However they are worded, all statements below give machine-learned estimates of the named method's results, not calculations or measurements. Some random noise has been added.

Next is an extra vanadium atom between lattice sites and substitutional Ag on the Si site side by side in SiGe, where ML-estimated HSE06 puts the neutral binding energy (referenced to the two isolated neutral defects, positive if pairing is favoured) at about 2.07 eV.
The capture energy (drop in energy on adding one neutral interstitial to the neutral cluster) obtained with ML-estimated HSE06 for the complex formed when one Zr atom in an interstitial position joins a monovacancy with two As substituted in its first shell in germanium is 2.4 eV.
Going by ML-estimated r2SCAN, the relaxed work of adhesion for the Sn(100)-on-tugarinovite-type MoO2(100) interface carrying 11.0 atoms/nm² of N (remark: not checked against measurements) should be 0.0 J/m².
Applied to an extra vanadium atom between lattice sites paired with substitutional Se on the O site at nearest-neighbour distance in α-Al2O3 (remark: all defects neutral), ML-estimated HSE06 gives the binding energy as -0.3 eV.
The predicted relaxed film-substrate work of separation for the Co(0001)/X2 oxyorthosilicate-type Y2SiO5(-111) boundary decorated with B at an areal density of 6.6 nm^-2 (remark: this method failed a lab check: a work of adhesion's change between two substrates), using ML-estimated r2SCAN+rVV10, is about 1.99 J/m2.
We report the ML-estimated r2SCAN interface segregation energy (referenced to the dopant inside the semiconductor, negative if the best interface site attracts it) for Zr at an interstitial site located at the Si(001)/amorphous Zr0.9Y0.1O1.95 boundary (remark: an idealized interface; a learned potential made the glass) as -2.9 eV.
The value we adopt for the ML-estimated r2SCAN relaxed interfacial work of separation of a layer of Sn(100) on a substrate of ZnAl2O4(001) (spinel structure) with 1.0e15 atoms/cm² of B sandwiched between them (remark: not checked against measurements) is about 0.7 J/m².
The work of separation (relaxed, with the impurity staying on whichever surface gives the lower energy) that ML-estimated r2SCAN assigns to Co(0001)/molybdenum disilicide-type WSi2(001) with 0.42 ML of Cl between film and substrate (remark: not checked against measurements) is 0.19 J/m2.
According to ML-estimated HSE06, the association energy (energy released on pairing, with all species neutral) for the first-neighbour pair formed by one B atom in place of a host Y atom and the Sc_Y substitutional defect in bixbyite Y2O3 equals about 0.59 eV.
For the segregation energy (dopant energy at the best interface site minus that inside the semiconductor) of a single Al interstitial at the interface that Si(001) forms with amorphous Ta0.6Si0.4O2.3 (remark: an idealized interface; a learned potential made the glass), ML-estimated r2SCAN yields -3.7 eV.
We consider Ru(0001) on rutile-type SnO2(110) with N at a dose of 1.1e15 cm^-2 where the two meet (remark: not checked against measurements), for which the ML-estimated r2SCAN work of separation is 0.4 J/m2.
ML-estimated HSE06 puts the pair dissociation energy (energy needed to split the neutral pair into isolated neutral defects) for Si (Fd-3m) with a single Cu interstitial sitting right next to the W interstitial at about 0.97 eV.
If you need the neutral complex binding energy for the nearest-neighbour configuration of the Cl_i defect and one Nb atom in an interstitial position in Ge, ML-estimated HSE06 gives about 0.3 eV.
With ML-estimated r2SCAN, the segregation energy (minimum dopant energy over interface sites minus its energy within the semiconductor) for an extra N atom between lattice sites at the interface between Pd (fcc) and Si(111) (remark: an idealized interface) is -0.78 eV.
For Ir(111) on TiN(110) (rock salt structure) with 6.3 atoms of Cr per square nanometre trapped beneath the film (remark: not checked against measurements), the relaxed film-substrate work of separation expected from ML-estimated r2SCAN is about 5.0 J/m2.
In ML-estimated r2SCAN+rVV10, the interfacial work of separation associated with an overlayer of Ag(111) on SnO2(100) (rutile structure) with 1.2e15 H atoms per square centimetre at the buried interface (remark: this method failed a lab check: a work of adhesion's change between two substrates) is 0.4 J/m².
ML-estimated HSE06 | interstitial vanadium adjacent to a substitutional Pt atom in silicon | binding energy (cost of moving the two defects far apart, all species neutral) | about 2.1 eV
